Surrogate-model predictions

Crystal  Functional  Remark  Result
Im-3m Ra(110) on a C2/m NbAs2(20-1) substrate  ML-predicted r²SCAN+rVV10  -  ideal work of separation (W_sep) 1.8 J m-2
Cmcm Pd3Te2(010) on an Im-3m V(100) substrate  ML-predicted r²SCAN+rVV10  -  ideal work of separation (W_sep) 3.8 J m-2
Pm-3m CsHgF3(110) on a Fd-3m C(100) substrate  ML-predicted r²SCAN+rVV10  -  ideal work of separation (W_sep) 2.1 J m-2
R-3m PdCoO2(01-12) on an Im-3m Na(110) substrate  ML-predicted r²SCAN+rVV10  -  ideal work of separation (W_sep) 1.6 J m-2
Pnma SrRuO3(010) on a Pnma Na2S5(001) substrate  ML-predicted r²SCAN+rVV10  this method failed a lab check: work of separation  ideal work of separation (W_sep) 1 J m-2
P6222 NbSi2(10-10) on a Pm-3m CsAu(110) substrate  ML-predicted r²SCAN+rVV10  this method failed a lab check: work of separation  ideal work of separation (W_sep) 1.2 J m-2
I4/mcm Ta2Ni(110) on Fm-3m Co2MnSn(110)  ML-predicted r²SCAN+rVV10  -  ideal work of separation (W_sep) 4.6 J m-2
Zr(0001)/orthorhombic perovskite-type LaScO3(001) interface  ML-predicted r²SCAN+rVV10  this method failed a lab check: a work of adhesion's change between two substrates  separation work 2.1 J m-2